Values estimated by a neural network for possibly hypothetical materials (not simulated directly)

Calculations on amorphous Ga18In12Te30Se40 (at.%) with ML-r²SCAN+rVV10 (remark: a learned potential made the glass) yield a density of 5.24 g/cm³.